Machine-learning estimates for materials that may not exist.

formula & symmetry & system & theory & result \\
\hline
tetragonal In₅PdPr & P4/mmm & - & ML-r2SCAN meta-GGA & Debye temperature T_D 230 K \\
rhombohedral Ti₇TeSO₁₇ & R3m & - & ML-r2SCAN meta-GGA & hole density-of-states effective mass 11.2 m₀ \\
triclinic Ru₃Bi₄Li₅O₁₆ & P1̄ & - & ML-r2SCAN meta-GGA & estimated V(∂E_g^dir/∂V) 1.51 eV \\
trigonal Ti₂PrGe₄ & P3m1 & - & ML-r2SCAN meta-GGA & Fermi-level density of states 0.344 per eV per atom \\
Sc2In3Ga & Cmmm & - & ML-r2SCAN meta-GGA & Q_LSP (−ε′/ε″) at 633 nm 0.17 \\
ScSb3PSeS2 & P2/m & - & ML-r2SCAN meta-GGA & imaginary part of the dielectric function at 633 nm 13.1 \\
orthorhombic AlBa₂N₂F & Pnma & - & ML-r2SCAN meta-GGA & vibrational contribution to the free energy at 1000 K -309 meV/atom \\
hexagonal Rh₂Pd₄GaIn₂Mg₉ & P6₃/mmc & - & ML-r2SCAN meta-GGA & interband imaginary permittivity ε″ at 0.5 eV 92 \\
GeTi2O6 & P3212 & - & ML-r2SCAN meta-GGA & density 4.56 g/cm³ \\
BaLaAuTe3 & Pnma & - & ML-r2SCAN+rVV10 shifted to the HSE06 gap & α at 589 nm (direct transitions only) 2.9 per μm \\
Fd3̄m PrPt₂(110) on I4/mcm W₂B(001) & - & - & ML-r2SCAN+rVV10 & minimum interfacial distance 2.52 Å \\
monoclinic Ba₂GeS₅ & Cm & - & ML-r2SCAN+rVV10 & Young's modulus E 37.6 GPa \\
rhombohedral CoMnGe₃P & R3 & - & ML-r2SCAN meta-GGA & interband imaginary permittivity ε″ at 1.5 eV 25.1 \\
CaPt2Zn4 & P42/mnm & - & ML-r2SCAN meta-GGA & Debye temperature T_D 226 K \\
tetragonal BiIr₃V₄Ca₂ & P4̄m2 & - & ML-r2SCAN meta-GGA & abs. cross section per particle volume (small sphere in water, 700–1350 nm) 4.76 μm²/μm³ \\
RaCuMoSe2O11 & P21/c & at 300 K & ML-r2SCAN meta-GGA & median MFP of heat-carrying phonons 7.6 nm \\